{"compound": "tetragonal Zr3Si(100) grown on tetragonal Nb5Si3(110)", "method": "ML-r²SCAN+rVV10", "remark": "this method failed a lab check", "work of separation [J/m²]": 4.19}
{"compound": "cubic Nb3Sn(110) grown on trigonal La2O3(0001), coincidence cell 2", "method": "ML-r²SCAN+rVV10", "remark": "this method failed a lab check", "work of separation [J/m²]": 2.06}
{"compound": "cubic LaMg(100) grown on tetragonal CuInSe2(110)", "method": "ML-r²SCAN+rVV10", "remark": "this method failed a lab check", "work of separation [J/m²]": 2.43}
{"compound": "fluorite CaF2(111) grown on rhombohedral BaTiO3(11-20)", "method": "ML-r²SCAN+rVV10", "remark": "this method failed a lab check", "work of separation [J/m²]": 1.10}
{"compound": "hexagonal WSe2(0001) grown on orthorhombic YFeO3(100)", "method": "ML-r²SCAN+rVV10", "remark": "this method failed a lab check", "work of separation [J/m²]": 0.39}
{"compound": "P6/mmm LaGa2(0001) on I222 Ag2BaSnS4(100)", "method": "ML-r²SCAN+rVV10", "remark": "this method failed a lab check", "work of separation [J/m²]": 2.14}
{"compound": "hexagonal InN(0001)A grown on cubic antiperovskite Ca3PN(110)", "method": "ML-r²SCAN+rVV10", "remark": "this method failed a lab check", "work of separation [J/m²]": 2.00}
{"compound": "fcc Rh(110) grown on hexagonal SrP(10-10)", "method": "ML-r²SCAN+rVV10", "remark": "this method failed a lab check", "work of separation [J/m²]": 3.05}